Estimated by a model fitted to DFT

At the estimated r²SCAN level, hafnium interstitial migration in yttrium trifluoride [#62] (orthorhombic, 4+ charge state) shows a migration barrier of 2.25 eV.
At the estimated HSE level, interstitial Li next to interstitial Ni in monoclinic HfO2 [P21/c] (remark: shallow levels aren't counted) shows an E(4+/3+) - E$_{VBM}$ of 0.76 eV.
According to estimated HSE, the Pd$_{Si}$–Te$_{Si}$ center in diamond cubic silicon has an E$_{bind}$ for Pd$_{Si}^{0}$ + Te$_{Si}^{+}$ ⇌ (Pd$_{Si}$–Te$_{Si}$)$^{+}$ (positive means attraction) of 1.34 eV.
According to estimated r²SCAN, beryllium interstitial migration in InGaAs$_2$ [#115] (ordered zinc-blende, neutral charge state) has a migration barrier of 0.82 eV.
According to ML-HSE, the As$_{Si}$–Zr$_{Hf}$ center in hafnium orthosilicate [#141] (remark: shallow levels aren't counted) has an E(-/2-) - E$_{VBM}$ of 6.35 eV.
At the ML-predicted HSE level, the Ti$_{Al}$–Fe$_{i}$ center in 2H-aluminum nitride shows an E$_{bind}$ for Ti$_{Al}^{+}$ + Fe$_{i}^{2+}$ ⇌ (Ti$_{Al}$–Fe$_{i}$)$^{3+}$ (positive means attraction) of -1.12 eV.
According to surrogate HSE, the F$_{As}$–Zr$_{Ga}$ center in cubic gallium(III) arsenide has an E$_{bind}$ for F$_{As}^{2+}$ + Zr$_{Ga}^{+}$ ⇌ (F$_{As}$–Zr$_{Ga}$)$^{3+}$ (positive means attraction) of -0.17 eV.
According to ML-estimated HSE, the Bi$_{Si}$–Sb$_{Si}$ center in 4H-silicon carbide [#186] (remark: shallow levels aren't counted) has an E(2+/0) - E$_{VBM}$ of 2.01 eV.
At the ML-predicted HSE level, the Cu$_{Al}$–Cu$_{Al}$ center in theta-aluminium oxide shows an E$_{bind}$ for Cu$_{Al}^{-}$ + Cu$_{Al}^{-}$ ⇌ (Cu$_{Al}$–Cu$_{Al}$)$^{2-}$ (positive means attraction) of 0 eV.
At the ML-predicted HSE level, a vacancy of Si next to interstitial Na in α-quartz SiO2 [P3221] shows an E$_{bind}$ for V$_{Si}^{-}$ + Na$_{i}^{+}$ ⇌ (V$_{Si}$–Na$_{i}$)$^{0}$ (positive means attraction) of 2.47 eV.
At the ML-r²SCAN level, tungsten interstitial migration in indium sesquioxide [#206] (bixbyite, 2+ charge state) shows a migration barrier of 1.82 eV.
At the ML-estimated HSE level, interstitial N next to interstitial O in wurtzite GaN [P63mc] shows an E$_{bind}$ for N$_{i}^{+}$ + O$_{i}^{+}$ ⇌ (N$_{i}$–O$_{i}$)$^{2+}$ (positive means attraction) of 1.42 eV.
According to ML-predicted HSE, the K$_{Zr}$–N$_{O}$ center in m-zirconium oxide (remark: shallow levels aren't counted) has an E$_{CBM}$ - E(+/-) of 2.97 eV.
At the ML-HSE level, interstitial Be next to interstitial N in tetragonal SrTiO3 [I4/mcm] shows an E$_{bind}$ for Be$_{i}^{2+}$ + N$_{i}^{-}$ ⇌ (Be$_{i}$–N$_{i}$)$^{+}$ (positive means attraction) of 0.39 eV.
At the surrogate HSE level, the C$_{Sn}$–Y$_{Sn}$ center in tetragonal stannous oxide shows an E$_{bind}$ for C$_{Sn}^{0}$ + Y$_{Sn}^{+}$ ⇌ (C$_{Sn}$–Y$_{Sn}$)$^{+}$ (positive means attraction) of 0.55 eV.
According to ML-predicted HSE, the Cl$_{O}$–Si$_{O}$ center in β-gallia has an E$_{bind}$ for Cl$_{O}^{+}$ + Si$_{O}^{2-}$ ⇌ (Cl$_{O}$–Si$_{O}$)$^{-}$ (positive means attraction) of 1.06 eV.
At the ML-predicted HSE level, Ta on Zn's site next to interstitial Co in ZnTe [F-43m] (remark: shallow levels aren't counted) shows an E(+/0) - E$_{VBM}$ of 1.46 eV.
At the estimated r²SCAN level, yttrium interstitial migration in indium(III) phosphide [#216] (zinc-blende, 1+ charge state) shows a migration barrier of 1.19 eV.
At the ML-HSE level, the Cl$_{N}$–Nb$_{B}$ center in c-boron nitride shows an E$_{bind}$ for Cl$_{N}^{0}$ + Nb$_{B}^{-}$ ⇌ (Cl$_{N}$–Nb$_{B}$)$^{-}$ (positive means attraction) of 3.35 eV.
According to ML-HSE, the Sn$_{Mg}$–Zn$_{Mg}$ center in periclase (magnesia) has an E$_{bind}$ for Sn$_{Mg}^{0}$ + Zn$_{Mg}^{0}$ ⇌ (Sn$_{Mg}$–Zn$_{Mg}$)$^{0}$ (positive means attraction) of 0.26 eV.
According to estimated HSE, the La$_{Sn}$–S$_{O}$ center in rutile stannic oxide has an E$_{bind}$ for La$_{Sn}^{-}$ + S$_{O}^{2+}$ ⇌ (La$_{Sn}$–S$_{O}$)$^{+}$ (positive means attraction) of 1.31 eV.
According to surrogate r²SCAN, niobium interstitial migration in scandium(III) oxide [#206] (bixbyite, 3+ charge state) has a migration barrier of 2.3 eV.
At the surrogate r²SCAN level, vacancy-assisted diffusion of substitutional arsenic on selenium sites in zinc(II) selenide [#216] (zinc-blende, 1+ charge state) shows a migration barrier of 1.63 eV.
At the ML-estimated r²SCAN level, boron interstitial migration in beryllia [#186] (wurtzite, 1+ charge state) shows a migration barrier of 1.09 eV.
At the surrogate r²SCAN level, cobalt interstitial migration in yttrium aluminum garnet [#230] (garnet, 1+ charge state) shows a migration barrier of 0.64 eV.
At the ML-estimated HSE level, the Ag$_{Cd}$–C$_{Te}$ center in zinc blende cadmium telluride (remark: shallow levels aren't counted) shows an E(-/2-) - E$_{VBM}$ of 0.89 eV.
At the surrogate HSE level, the In$_{Ga}$–C$_{i}$ center in zinc blende gallium(III) phosphide [#216] (remark: shallow levels aren't counted) shows an E(-/2-) - E$_{VBM}$ of 1.82 eV.
At the ML-estimated HSE level, the O$_{C}$–C$_{i}$ center in diamond (carbon) shows an E$_{bind}$ for neutral pair from neutral constituents (positive means attraction) of 5.34 eV.
According to ML-predicted HSE, the Sb$_{Ti}$–H$_{i}$ center in anatase titania [#141] has an E$_{bind}$ for neutral pair from neutral constituents (positive means attraction) of -0.1 eV.
According to ML-estimated HSE, Ga on O's site next to interstitial F in Cu2O [Pn-3m] (remark: shallow levels aren't counted) has an E(2+/0) - E$_{VBM}$ of 0.77 eV.